Surrogate-model predictions

Calculations on diffusion of silicon-site iodine via silicon vacancies in 3C-silicon carbide (space group F-43m, cubic) (q = +2) with ML-predicted r²SCAN yield a migration barrier of 5.86 eV.